Q: What does ML-DFT (r2SCAN) give for Al2 S4 Sr1 (space group Cc)?
A: The ZPE is 46.8 meV/atom.

Task: estimate the ML-r2SCAN+rVV10 result for I2 Mg2 S1 (space group Immm).
Answer: ZPE 28.6 meV/atom